Wherever a method is named below, the value is a machine-learned estimate of what it would give, not a calculation or measurement. Some random noise has been added.

The ML-r2SCAN data give the best-site segregation energy (interface minus semiconductor interior) for the NbGe2/Si(001) heterointerface hosting one Li atom in an interstitial position (remark: an idealized interface) as -0.73 eV.
The entry for a single W interstitial at the Si(110) face beneath a layer of Pd2Ga (remark: an idealized interface) records the ML-r2SCAN interfacial dopant segregation energy as -2.4 eV.
With exchange and correlation described by ML-r2SCAN, the interfacial segregation energy (energy at the preferred interface site, taking the semiconductor interior as zero) for interstitial Pd at the SiGe(110) face beneath a layer of HfSi (remark: an idealized interface) is -2.0 eV.
For an extra Cr atom between lattice sites at the buried interface of TiSi2 (C54)-covered Ge(110) (remark: an idealized interface), the best-site segregation energy (interface minus semiconductor interior) at the ML-r2SCAN level of theory is -3.0 eV.
For the Hf5Si3/SiGe(110) heterointerface hosting the B-on-Si substitution (remark: an idealized interface), ML-r2SCAN gives the interfacial segregation energy as -0.85 eV.
For the dopant segregation energy for a single Mg atom replacing Si sitting between the ZrNi2Ga (relaxed from COD 1522464) film and the SiGe(001) surface (remark: an idealized interface), the ML-r2SCAN value is -1.9 eV.
The bulk-to-interface segregation energy obtained with ML-r2SCAN for Ga on a host lattice site at the plane of contact between Mg (hcp) and Si(111) (remark: an idealized interface) is -0.9 eV.
The table lists the ML-r2SCAN segregation energy per atom (most stable interface position minus a position inside the semiconductor) for Mg on the Si sublattice at the plane of contact between YNi and Si(001) (remark: an idealized interface) as about -2.5 eV.
This section concerns an interstitial Zn atom at the plane of contact between Yb and Ge(110) (remark: an idealized interface), whose interface segregation energy (referenced to the dopant inside the semiconductor, negative if the best interface site attracts it) in ML-r2SCAN is about -2.88 eV.
In the ML-r2SCAN description of a single Fe interstitial at the buried interface of amorphous HfO2-covered Si3Ge(001) (remark: an idealized interface; a learned potential made the glass), the segregation energy (energy change on moving the dopant from inside the semiconductor to its most stable interface site) is 0.2 eV.
The entry for a single S atom replacing Si at the plane of contact between Os and Si(111) (remark: an idealized interface) records the ML-r2SCAN bulk-to-interface segregation energy as -2.4 eV.
Entry for the Cr interstitial where IrGe meets SiGe(110) (remark: an idealized interface): ML-r2SCAN best-site segregation energy (interface minus semiconductor interior) = -1.7 eV.
For the best-site segregation energy for one Bi atom in place of a host Si atom at the interface that SiGe(110) forms with TiAl (remark: an idealized interface), the ML-r2SCAN value is -1.42 eV.
The short answer is that the ML-r2SCAN interface segregation energy (referenced to the dopant inside the semiconductor, negative if the best interface site attracts it) for an interstitial Mn atom at the interface between Ca5Ge3 and Si(001) (remark: an idealized interface) is -0.9 eV.
